Estimates, from a fitted model

# ML-estimated energy gap [eV]; ML-estimated bulk modulus K [gigapascals]; ML-estimated highest phonon frequency [cm^-1]
Sn0.93In0.07O2 is 3.9 206 790
Rb2MnSe2O6 is 4.1 43.3 800
Ba0.95Sr0.05Pd3O4 is 0.34 158 580
Cs0.48Rb0.52YZnSe3 is 2.5 27.1 250
NiCo4MgS8 is 0.39 104 400
BiSCl0.97Br0.03 (Pnma, No. 62) is 1.9 30.5 310
Ca2LiCBr3N2 is 4.8 29.8 1700
Ca2Br2O is 5.8 34.2 440
BaZnGe0.9Ga0.1Se4 (Ama2, No. 40) is 2.4 32.5 310
AgCoS2 is 1.0 86 400
Cd3V2O8 is 3.1 100 880
Mg2GdH7Pd is 1.5 64 1500
ZnSe0.98S0.02 is 2.7 64 250
Ba0.15Sr1.85ZnWO6 is 3.7 141 850
K0.9Rb0.1IO3 is 3.9 24.7 780
Pd2Nd2Se2O3 is 1.3 95 520